ML-r²SCAN with HSE06 band edges gives Ga on In's site in GaInP2 (R3m) (in the growth that favours it most) (remark: further charges may be stable) an E_form (EF at midgap) of -0.1 eV.

ML-r²SCAN with HSE06 band edges gives the F_{S} defect in SnKAsS₄ (P2₁/c) (growth conditions giving the lowest defect formation energy) (remark: further charges may be stable) an E_form (EF at midgap) of 0.7 eV.

ML-r²SCAN with HSE06 band edges predicts that the Te_{O} defect in HfCu₂Te₂O (C2/m) (growth conditions giving the lowest defect formation energy) (remark: further charges may be stable) has an E_form (EF at midgap) of 2.1 eV.

ML-r²SCAN with HSE06 band edges predicts that interstitial O in GaPO4 (P3121) (in the growth that favours it most) (remark: further charges may be stable) has an E_form (EF at midgap) of 3.5 eV.

an ML model of the study of a defect (r²SCAN+rVV10, against HSE06's band edges) predicts that the P_{Te} defect in NaKTe (Pnma) (remark: further charges may be stable) has a ΔEf of the defect at midgap under optimal growth conditions for its formation of 0.7 eV.

ML-r²SCAN with HSE06 band edges gives the V_{Cu} defect in BeCu₂GeSe₄ (I4̄) (growth conditions giving the lowest defect formation energy) (remark: further charges may be stable) an E_form (EF at midgap) of 0.0 eV.

ML-r²SCAN+rVV10 with HSE06 band edges predicts that the Tm_{Ti} defect in titanium disulphide (TiS₂) (P3̄m1) (growth conditions giving the lowest defect formation energy) (remark: further charges may be stable) has an E_form (EF at midgap) of 1.2 eV.

ML-r²SCAN with HSE06 band edges gives Sr on Cs's site in CsAlSe2 (I-42d) (in the growth that favours it most) (remark: further charges may be stable) an E_form (EF at midgap) of 0.7 eV.

ML-r²SCAN+rVV10 with HSE06 band edges gives the Zn_{In} defect in AlGaInSb₃ (Imm2) (growth conditions giving the lowest defect formation energy) (remark: further charges may be stable) an E_form (EF at midgap) of -0.1 eV.

an ML model of the study of a defect (r²SCAN+rVV10, against HSE06's band edges) gives the Te_{I} defect in caesium iodide (CsI) (Pm3̄m) (remark: further charges may be stable) a ΔEf of the defect at midgap under optimal growth conditions for its formation of 0.6 eV.

ML-r²SCAN with HSE06 band edges predicts that the V_{C} defect in Ta₂H₄C₅N₈O₁₃ (P4̄) (growth conditions giving the lowest defect formation energy) (remark: further charges may be stable) has an E_form (EF at midgap) of 2.5 eV.

an ML model of the study of a defect (r²SCAN+rVV10, against HSE06's band edges) gives the Hᵢ defect in arsenious sulfide (As₂S₃) (R3̄m) (remark: further charges may be stable) a ΔEf of the defect at midgap under optimal growth conditions for its formation of 0.8 eV.

an ML model of the study of a defect (r²SCAN, against HSE06's band edges) predicts that the Ni_{Ge} defect in ZnCdGe₂P₄ (I4̄) (remark: further charges may be stable) has a ΔEf of the defect at midgap under optimal growth conditions for its formation of 1.6 eV.

ML-r²SCAN+rVV10 with HSE06 band edges predicts that the Ca_{Al} defect in ordered In₀.₅Al₀.₅As (P4̄m2) (growth conditions giving the lowest defect formation energy) (remark: further charges may be stable) has an E_form (EF at midgap) of 1.5 eV.

ML-r²SCAN+rVV10 with HSE06 band edges gives the S_{Se} defect in ordered SnSe₁.₅S₀.₅ (Pm) (growth conditions giving the lowest defect formation energy) (remark: further charges may be stable) an E_form (EF at midgap) of 0.0 eV.

ML-r²SCAN with HSE06 band edges gives the V_{Pa} defect in PaCa₂Li₃Se₆ (R3) (growth conditions giving the lowest defect formation energy) (remark: further charges may be stable) an E_form (EF at midgap) of 2.7 eV.

an ML model of the study of a defect (r²SCAN+rVV10, against HSE06's band edges) gives the Mn_{Cd} defect in SnCdSbP (Cc) (remark: further charges may be stable) a ΔEf of the defect at midgap under optimal growth conditions for its formation of 0.5 eV.

an ML model of the study of a defect (r²SCAN+rVV10, against HSE06's band edges) gives interstitial H in Ag2CdSnSe2S2 (C2) (remark: further charges may be stable) a ΔEf of the defect at midgap under optimal growth conditions for its formation of 1.1 eV.

ML-r²SCAN+rVV10 with HSE06 band edges predicts that the Pm_{Sb} defect in aluminium antimonide (AlSb) (P6₃mc) (growth conditions giving the lowest defect formation energy) (remark: further charges may be stable) has an E_form (EF at midgap) of 3.3 eV.

ML-r²SCAN with HSE06 band edges predicts that In on As's site in PtAs2 (Pa-3) (in the growth that favours it most) (remark: further charges may be stable) has an E_form (EF at midgap) of 1.5 eV.

ML-r²SCAN with HSE06 band edges gives the As_{S} defect in HgCu₂GeSeS₃ (Cm) (growth conditions giving the lowest defect formation energy) (remark: further charges may be stable) an E_form (EF at midgap) of 0.9 eV.

ML-r²SCAN with HSE06 band edges predicts that the V_{Se} defect in SnCdCu₂Se₂S₂ (Fmm2) (growth conditions giving the lowest defect formation energy) (remark: further charges may be stable) has an E_form (EF at midgap) of 1.1 eV.

ML-r²SCAN+rVV10 with HSE06 band edges gives the As_{Ga} defect in Ga₃AsSe₆ (P1̄) (growth conditions giving the lowest defect formation energy) (remark: further charges may be stable) an E_form (EF at midgap) of 0.6 eV.

ML-r²SCAN with HSE06 band edges gives the La_{Ca} defect in MgCa₂O₃ (P3̄m1) (growth conditions giving the lowest defect formation energy) (remark: further charges may be stable) an E_form (EF at midgap) of -0.4 eV.